Estimates, from a fitted model

Columns: ML-estimated band gap energy [electron-volts]; ML-estimated highest phonon frequency [cm⁻¹]
SnSe0.8Te0.2 0.54, 120
ordered Sr0.5Ca0.5S 4.3, 260
Ta2MgS6 1.2, 400
Sn3AgRb3S8 2.3, 370
GaMnNd3Se7 1.7, 270
MoSe0.95Te1.05 1.2, 330
Ba2CdS5 2.6, 410
Mo3Cs3PO13 3.1, 1100